Estimates for ideal, clean interfaces

ML-r²SCAN+rVV10 predicts that Pm-3n Mo3Ge(100) on R-3m Bi2Se3(0001) (remark: this method failed a lab check: work of separation) has a work of separation (WoS) of 2.3 J/m².
ML-r²SCAN+rVV10 gives FePd(101) covered by HfN(100) a work of separation (WoS) of 2.6 J/m².
ML-r²SCAN+rVV10 gives RuSi(100) covered by bcc W(100) (remark: this method failed a lab check: work of separation) a work of separation (WoS) of 4.9 J/m².
ML-r²SCAN+rVV10 gives P4/mmm NbRu(110) on P-31c Ti3O(0001) a work of separation (WoS) of 4.9 J/m².
ML-r²SCAN+rVV10 gives LaRu2(110) covered by TiH2(101) a work of separation (WoS) of 3 J/m².
ML-r²SCAN+rVV10 gives Ru(10-10) covered by TaAs(101) a work of separation (WoS) of 4.3 J/m².
ML-r²SCAN+rVV10 predicts that Fe(111) covered by VIr3(111) has a work of separation (WoS) of 4.4 J/m².
ML-r²SCAN+rVV10 predicts that P63/mmc Ti(0001) on Fm-3m Ni(110) has a work of separation (WoS) of 5.8 J/m².
ML-r²SCAN+rVV10 predicts that AlAsO4(0001) covered by TiGe2(001) (remark: this method failed a lab check: work of separation) has a work of separation (WoS) of 1.5 J/m².
ML-r²SCAN+rVV10 gives P42/nmc Nb4O5(201) on Fm-3m Co2MnSi(111) a work of separation (WoS) of 2.9 J/m².
ML-r²SCAN+rVV10 predicts that Co2FeSi(111) covered by Y2BiO2(101) has a work of separation (WoS) of 2.5 J/m².
ML-r²SCAN+rVV10 predicts that P21/c Pt5Se4(001) on Fdd2 Au2O3(110) (remark: this method failed a lab check: work of separation) has a work of separation (WoS) of 1.4 J/m².
ML-r²SCAN+rVV10 gives cubic La(100) covered by CaTi2O4(001) a work of separation (WoS) of 1.8 J/m².
ML-r²SCAN+rVV10 gives HoTe(100) covered by MoSi2(001) a work of separation (WoS) of 1.7 J/m².
ML-r²SCAN+rVV10 predicts that Im-3m Ta(110) on Cmcm InVO4(011) (remark: this method failed a lab check: work of separation) has a work of separation (WoS) of 2.9 J/m².
ML-r²SCAN+rVV10 gives ScSb(100) covered by Yb(100) a work of separation (WoS) of 1.5 J/m².
ML-r²SCAN+rVV10 predicts that I4/mcm Zr2Ni(110) on Fm-3m PbSe(100) (remark: this method failed a lab check: work of separation) has a work of separation (WoS) of 2.3 J/m².
ML-r²SCAN+rVV10 predicts that LuRh2(100) covered by bcc W(100) has a work of separation (WoS) of 5.3 J/m².
ML-r²SCAN+rVV10 gives GaSb(110) covered by InP(110) a work of separation (WoS) of 1.5 J/m².
ML-r²SCAN+rVV10 gives Ba3TiS5(001) covered by YPd3(100) (remark: this method failed a lab check: work of separation) a work of separation (WoS) of 1.4 J/m².
ML-r²SCAN+rVV10 gives InSe(0001) (P6_3/mmc) covered by Fe3Al2Si4(010) (remark: this method failed a lab check: work of separation) a work of separation (WoS) of 1.2 J/m².
ML-r²SCAN+rVV10 gives AlInAs2(100) [zincblende (110)] covered by HfS3(001) a work of separation (WoS) of 0.2 J/m².
ML-r²SCAN+rVV10 predicts that the Sn(100)/Ta-terminated tungsten carbide-type TaN(10−12) interface (remark: this method has passed no lab check, and failed one on pairs that react) has an interfacial cleavage energy of 3 J/m².
ML-r²SCAN+rVV10 predicts that LaTaO4(100) covered by ThO2(110) has a work of separation (WoS) of 2.3 J/m².